Estimates, from a fitted model

For each compound: ML-estimated band gap [eV]; ML-estimated formation enthalpy [eV/at.]; ML-estimated thermal conductivity [W/(m K)]; ML-estimated Debye characteristic temperature [K]
Cs0.6IK0.4 is 5.7 -1.7 0.9 110
PO2F (Pm-3m) is 8.2 -2.4 5.2 310
Sc12SnGe3Se13 is 0.70 -1.6 1.8 320
Na2ZnSn2Se6 is 2.1 -0.74 0.9 170
RbTbGeSe4 (P212121) is 2.2 -1.3 0.9 170
Eu0.54Sr0.46MnO3 is 1.1 -2.7 3.3 480
Mg2Si0.49Ge0.51 (Fm-3m) is 0.74 -0.30 4.0 520
Ba0.6Sr0.4O is 4.6 -2.9 2.1 320
Mg0.12Ni1.88SiO4 is 4.4 -2.1 6.5 670
TbZrV0.15P0.85O6 is 4.1 -3.4 3.1 470
Mg3MnSe3.8Te0.2O12 is 4.1 -1.8 1.9 400
Sn0.97In0.03S is 1.1 -0.51 1.3 220
Li3BSe3 (Pnma) is 3.3 -1.0 1.9 210
Ba3PI3 is 2.2 -1.8 0.74 150
Cu2Ga2Se5 is 1.5 -0.55 3.7 250
SrGaAlSe4 is 3.2 -1.4 1.2 230